# Predictions of a model fitted to DFT for real and hypothetical materials (not calculations)

ML-r²SCAN with HSE06 band edges run on Hf5Sn3 in contact with Si(111) (remark: this method failed a lab check) finished: n-SBH = 0.40 eV
ML-r²SCAN with HSE06 band edges run on Nb3In in contact with ZnO(000-1) (remark: this method failed a lab check) finished: n-SBH = 0.16 eV
ML-r²SCAN with HSE06 band edges run on Pt5Ga3 in contact with Si(001) (remark: this method failed a lab check) finished: n-SBH = 0.69 eV
ML-r²SCAN with HSE06 band edges run on Pd2Si in contact with diamond(001) (remark: this method failed a lab check) finished: n-SBH = 4.54 eV
ML-r²SCAN with HSE06 band edges run on ZrCr2 in contact with 6H-SiC(000-1) (remark: this method failed a lab check) finished: n-SBH = 1.46 eV
ML-r²SCAN with HSE06 band edges run on NbB in contact with α-Ga2O3(0001) (remark: this method failed a lab check) finished: n-SBH = 0.27 eV
ML-r²SCAN with HSE06 band edges run on Ti3Pt5 in contact with CdS(0001) (remark: this method failed a lab check) finished: n-SBH = -0.11 eV
ML-r²SCAN with HSE06 band edges run on LaPd5 in contact with GaN(10-10) (remark: this method failed a lab check) finished: n-SBH = 1.31 eV
ML-r²SCAN with HSE06 band edges run on YSb on H-terminated diamond(001) (remark: this method failed a lab check) finished: n-SBH = 3.94 eV
ML-r²SCAN with HSE06 band edges run on Nb3Sn in contact with InGaAs2(001) (remark: this method failed a lab check) finished: n-SBH = -0.04 eV
ML-r²SCAN with HSE06 band edges run on Sc5Si3 on AlGaAs2(110) (remark: this method failed a lab check) finished: n-SBH = 0.64 eV
ML-r²SCAN with HSE06 band edges run on WIr in contact with InGaP2(110) (remark: this method failed a lab check) finished: n-SBH = 0.76 eV
ML-r²SCAN with HSE06 band edges run on NbNi3 in contact with Ge(110) (remark: this method failed a lab check) finished: n-SBH = 0.51 eV
ML-r²SCAN with HSE06 band edges run on SnP3 on InGaP2(110) (remark: this method failed a lab check) finished: n-SBH = 0.77 eV
ML-r²SCAN with HSE06 band edges run on Ag3Sn on Ge(110) (remark: this method failed a lab check) finished: n-SBH = 0.65 eV
ML-r²SCAN with HSE06 band edges run on La3In in contact with BeTe(110) (remark: this method failed a lab check) finished: n-SBH = 1.10 eV